Estimates, from a fitted model

ML-estimated fundamental band gap [electron volts]:
Ba1 Li2 S4 Si1: 4.22
Ag1 Co1 Cr1 O5: 1.15
Na0.98K0.02TbS2: 3.68
Ca0.7Ba0.3O: 5.48
As1 Ge1 K1: 0.88
Al0.35Ga0.65P: 2.36
Sr1.6758Ca0.0882H2.529Br (space group P-3m1): 3.43
Dy1 In3 Se6: 1.08